Surrogate-model predictions

* hexagonal Ti₂AlC(0001) grown on rhombohedral Ca₂AsI(0001): ML-r2SCAN+rVV10 (remark: this method failed a lab check: work of separation) ideal work of separation 0.9 J m⁻²
* fcc Pb(111) grown on cubic YZn(100): ML-r2SCAN+rVV10 ideal work of separation 2 J m⁻²
* α-Ti₃SiC₂(0001) grown on hexagonal WC(10-11): ML-r2SCAN+rVV10 ideal work of separation 5 J m⁻²
* trigonal SrMg₂Bi₂(10-11) grown on tetragonal MgF₂(100): ML-r2SCAN+rVV10 ideal work of separation 0.5 J m⁻²
* cubic Si(110) grown on rhombohedral NaInS₂(10-14): ML-r2SCAN+rVV10 ideal work of separation 0.9 J m⁻²
* cubic HfRu(110) grown on cubic Li₂AgSb(110): ML-r2SCAN+rVV10 (remark: this method failed a lab check: work of separation) ideal work of separation 2.5 J m⁻²
* F-43m AlSb(111)B on Pnma GeSe(100): ML-r2SCAN+rVV10 ideal work of separation 0.6 J m⁻²
* pyrochlore Bi₂Ru₂O₇(100) grown on trigonal Rb₂PtC₂(10-10): ML-r2SCAN+rVV10 (remark: this method failed a lab check: work of separation) ideal work of separation 1.4 J m⁻²